bilayer BiSe2 was studied in ML-r2SCAN+rVV10 (remark: this method failed a lab check), where its separation work equals 0.338 J m-2.
the CuBiP₂Se₆ bilayer (space group No. 148) was studied in ML-r2SCAN+rVV10 (remark: this method failed a lab check), where its separation work equals 0.271 J m-2.